* BaTiO<sub>3</sub>/La<sub>0.5</sub>Y<sub>0.5</sub>ScO<sub>3</sub> interface, (001) orientation, at the in-plane lattice constant of Sr<sub>0.5</sub>Ca<sub>0.5</sub>Zr<sub>0.75</sub>Ti<sub>0.25</sub>O<sub>3</sub>: an ML model of a dielectric-dependent hybrid+SOC (remark: this method failed a lab check) VBO (BaTiO<sub>3</sub> − La<sub>0.5</sub>Y<sub>0.5</sub>ScO<sub>3</sub>) 0.32 eV
* NaNbO<sub>3</sub>/BaSnO<sub>3</sub> interface, (001) orientation, at the in-plane lattice constant of NdScO<sub>3</sub>: an ML model of a dielectric-dependent hybrid+SOC (remark: this method failed a lab check) VBO (NaNbO<sub>3</sub> − BaSnO<sub>3</sub>) 0.66 eV
* Sr<sub>0.5</sub>Ca<sub>0.5</sub>Hf<sub>0.75</sub>Sn<sub>0.25</sub>O<sub>3</sub>/SrHfO<sub>3</sub> interface, (001) orientation, at the in-plane lattice constant of SrZr<sub>0.75</sub>Ti<sub>0.25</sub>O<sub>3</sub>: an ML model of a dielectric-dependent hybrid+SOC (remark: this method failed a lab check) VBO (Sr<sub>0.5</sub>Ca<sub>0.5</sub>Hf<sub>0.75</sub>Sn<sub>0.25</sub>O<sub>3</sub> − SrHfO<sub>3</sub>) -0.07 eV
* SrHfO<sub>3</sub>/KTaO<sub>3</sub> interface, (001) orientation, at the in-plane lattice constant of BaSn<sub>0.75</sub>Ge<sub>0.25</sub>O<sub>3</sub>: an ML model of a dielectric-dependent hybrid+SOC (remark: this method failed a lab check) VBO (SrHfO<sub>3</sub> − KTaO<sub>3</sub>) -0.39 eV